Estimated by a model fitted to DFT

formula  space group  case  theory  remark  result
zircon-type HfSiO4  -  nearest-neighbour configuration of Sn substituting for Si and one Ga atom in place of a host Si atom  ML-estimated HSE06  -  association energy for Ga_Si(+1) + Sn_Si(0) → Ga_Si–Sn_Si(+1) 0.18 eV
polar orthorhombic HfO2  Pca21  Lu at a site normally held by Hf in the first coordination shell of one C atom in place of a host O atom  estimated HSE06  shallow levels aren't counted  ε(+3/+2) above the valence band maximum 3.01 eV
α-Al2O3  -  substitutional Li on the Al site adjacent to Be at a site normally held by Al  estimated HSE06  shallow levels aren't counted  -2/-3 level relative to the VBM 2.56 eV
AlN  P63mc  He atom at an interstitial site in charge state +2, wurtzite  surrogate r2SCAN  -  long-range migration barrier 1.9 eV